Compound	Symmetry	Method	Result
Zr6IrTe2 (zirconium iridium telluride)	P-62m	ML-DFT (PBEsol)	predicted band gap 0.0 eV
single-layer GaTe/TaN(100) interface	-	ML-r2SCAN+rVV10	unrelaxed work of separation 1.3 J/m²